{"formula": "TaCoSr2O6", "sg": "C2/c", "case": "neutral missing oxygen atom, oxygen-rich environment", "xc": "ML-r²SCAN+rVV10", "defect formation energy [eV]": 3.83}
{"formula": "Tb4Ti3CaN8", "sg": "R-3m", "case": "neutral missing nitrogen atom, nitrogen-rich environment", "xc": "ML-r²SCAN", "defect formation energy [eV]": 3.37}
{"formula": "SrGeSO6", "sg": "P-6c2", "case": "neutral Ge vacancy, Ge-rich", "xc": "ML-r²SCAN", "defect formation energy [eV]": 10.41}
{"formula": "Ti2SiO6", "sg": "P42/mnm", "case": "neutral missing oxygen atom, oxygen-rich environment", "xc": "ML-r²SCAN", "defect formation energy [eV]": 4.98}
{"formula": "Ga2HfO5", "sg": "P21/c", "case": "neutral Ga vacancy, Ga-rich", "xc": "ML-r²SCAN", "defect formation energy [eV]": 8.69}
{"formula": "Cu10Yb2Sr5O19", "sg": "C2", "case": "neutral missing oxygen atom, oxygen-rich environment", "xc": "ML-r²SCAN+U", "defect formation energy [eV]": 0.95}
{"formula": "K5NdTaBO8", "sg": "I213", "case": "neutral Nd vacancy, Nd-rich", "xc": "ML-r²SCAN", "defect formation energy [eV]": 12.79}
{"formula": "Al2MgSiN4", "sg": "I-42m", "case": "neutral missing magnesium atom, magnesium-rich environment", "xc": "ML-r²SCAN", "defect formation energy [eV]": 6.85}
{"formula": "SnMgRh4Mn2", "sg": "R-3m", "case": "neutral missing magnesium atom, magnesium-rich environment", "xc": "ML-r²SCAN", "defect formation energy [eV]": 3.13}
{"formula": "InGe8Pd10", "sg": "P21212", "case": "neutral Pd vacancy, Pd-rich", "xc": "ML-r²SCAN", "defect formation energy [eV]": 1.33}
{"formula": "Sn6Sc8Te9As3Se5", "sg": "Pmmm", "case": "neutral missing arsenic atom, arsenic-rich environment", "xc": "ML-r²SCAN", "defect formation energy [eV]": 0.92}
{"formula": "CuPt3Ni4", "sg": "Cm", "case": "neutral missing nickel atom, nickel-rich environment", "xc": "ML-r²SCAN", "defect formation energy [eV]": 1.04}
{"formula": "Cu3Ga", "sg": "Pmmn", "case": "neutral Ga vacancy, Ga-rich", "xc": "ML-r²SCAN", "defect formation energy [eV]": 1.51}
{"formula": "Zr3ScSiPd5", "sg": "P-3", "case": "neutral Pd vacancy, Pd-rich", "xc": "ML-r²SCAN", "defect formation energy [eV]": 2.00}
{"formula": "AlHg2AgTe4", "sg": "I-42m", "case": "neutral missing tellurium atom, tellurium-rich environment", "xc": "ML-r²SCAN", "defect formation energy [eV]": 1.80}
{"formula": "Ti2Zr3", "sg": "Pnma", "case": "neutral missing titanium atom, titanium-rich environment", "xc": "ML-r²SCAN", "defect formation energy [eV]": 2.00}
{"formula": "Bi8S3", "sg": "R-3m", "case": "neutral missing bismuth atom, bismuth-rich environment", "xc": "ML-r²SCAN+rVV10", "defect formation energy [eV]": 0.53}
{"formula": "InCo2Ta2Sb", "sg": "I-42d", "case": "neutral missing tantalum atom, tantalum-rich environment", "xc": "ML-r²SCAN", "defect formation energy [eV]": 3.77}
{"formula": "Sc2Ca3Si3O12", "sg": "Ia-3d", "case": "neutral missing calcium atom, calcium-rich environment", "xc": "ML-r²SCAN", "defect formation energy [eV]": 10.81}
{"formula": "CrCsP2O2Se5", "sg": "P1", "case": "neutral missing oxygen atom, oxygen-rich environment", "xc": "ML-r²SCAN", "defect formation energy [eV]": 3.23}
{"formula": "Ni14Mg5Dy6La6Ca3", "sg": "I-4", "case": "neutral missing dysprosium atom, dysprosium-rich environment", "xc": "ML-r²SCAN", "defect formation energy [eV]": 2.27}
{"formula": "MnBiS2", "sg": "C2/c", "case": "neutral missing bismuth atom, bismuth-rich environment", "xc": "ML-r²SCAN+rVV10", "defect formation energy [eV]": 0.45}
{"formula": "GaAlAs2", "sg": "I-42d", "case": "neutral missing gallium atom, gallium-rich environment", "xc": "ML-r²SCAN+rVV10", "defect formation energy [eV]": 4.14}
{"formula": "RaO", "sg": "Pm-3m", "case": "neutral Ra vacancy, Ra-rich", "xc": "ML-r²SCAN", "defect formation energy [eV]": 5.31}
{"formula": "IrBi2O6", "sg": "Pc", "case": "neutral missing oxygen atom, oxygen-rich environment", "xc": "ML-r²SCAN", "defect formation energy [eV]": 0.99}
{"formula": "PdMoZrHf", "sg": "F-43m", "case": "neutral missing zirconium atom, zirconium-rich environment", "xc": "ML-PBEsol", "defect formation energy [eV]": 3.34}
{"formula": "CrTlGeSeS3", "sg": "P-1", "case": "neutral missing selenium atom, selenium-rich environment", "xc": "ML-r²SCAN", "defect formation energy [eV]": 1.44}
{"formula": "GaZr2", "sg": "I4/mcm", "case": "neutral missing gallium atom, gallium-rich environment", "xc": "ML-r²SCAN", "defect formation energy [eV]": 2.89}
{"formula": "Ti6Sr2O13", "sg": "C2/m", "case": "neutral missing oxygen atom, oxygen-rich environment", "xc": "ML-r²SCAN+U", "defect formation energy [eV]": 5.82}
{"formula": "NaSr5Ge5O2", "sg": "Pmmn", "case": "neutral O vacancy, O-rich", "xc": "ML-r²SCAN", "defect formation energy [eV]": 5.74}
{"formula": "AlMnSr2O5", "sg": "Ima2", "case": "neutral missing oxygen atom, oxygen-rich environment", "xc": "ML-r²SCAN+U", "defect formation energy [eV]": 3.64}
{"formula": "Pt5Se8", "sg": "F-43m", "case": "neutral missing selenium atom, selenium-rich environment", "xc": "ML-r²SCAN", "defect formation energy [eV]": 1.88}